amorphous (Y0.57La0.43)2O3 / ML-r2SCAN (remark: a learned potential made the glass) / estimated bandgap with tail states 3.79 eV
amorphous Si74Ta20Sc6 oxide / ML-r2SCAN (remark: a learned potential made the glass) / estimated bandgap with tail states 4.10 eV
amorphous Al21.7Sr19.6Ti2.2O56.5 / ML-r2SCAN (remark: a learned potential made the glass) / estimated bandgap with tail states 3.65 eV
amorphous Sb84Al13Ti3 oxynitride with 30% N / ML-HSE06 (remark: a learned potential made the glass) / estimated bandgap with tail states 2.65 eV
amorphous Ta16.1Al13.1Si3.6O67.2 / ML-r2SCAN (remark: a learned potential made the glass) / estimated bandgap with tail states 3.75 eV
amorphous Si27.3Ta7.3O51.1N14.4 / ML-HSE06 (remark: a learned potential made the glass) / estimated bandgap with tail states 3.52 eV
amorphous germanium-silicon-arsenic-tellurium-selenium (4 at.% Ge, 12 at.% Si, 20 at.% As, 22 at.% Te and 42 at.% Se) / ML-r2SCAN+D3 (remark: a learned potential made the glass) / estimated band gap excluding tail states 1.52 eV
amorphous Si15Ge16Te37Se32 / ML-r2SCAN+D3 (remark: a learned potential made the glass) / estimated band gap excluding tail states 1.30 eV